Estimated by a model fitted to DFT

| crystal | theory | remark | interfacial work of separation [J m⁻²] |
|---|---|---|---|
| Cr$_{2}$AlC(0001) on top of RuB$_{2}$(001) | surrogate r2SCAN+rVV10 | - | 4.1 |
| SrS(100) on top of BeF$_{2}$(01$\bar{1}$1) | surrogate r2SCAN+rVV10 | - | 0.9 |
| LaOBr(001) on top of SrS$_{2}$(001) | surrogate r2SCAN+rVV10 | - | 0.6 |
| WB(112) on top of hexagonal C(0001) | surrogate r2SCAN+rVV10 | - | 0.5 |
| Fm-3m InTe(110) on Fm-3m ThSe(100) | surrogate r2SCAN+rVV10 | - | 1.2 |
| Nb$_{4}$N$_{5}$(001) on top of InBi(001) | surrogate r2SCAN+rVV10 | - | 0.8 |
| Pt(111) bonded to SiO$_{2}$(100) (rutile structure) | surrogate r2SCAN+rVV10 | this method failed a lab check: a work of adhesion's change between two substrates | 0.4 |
| YSe(100) on top of Ta$_{3}$N$_{5}$(001) | surrogate r2SCAN+rVV10 | this method failed a lab check: work of separation | 1.6 |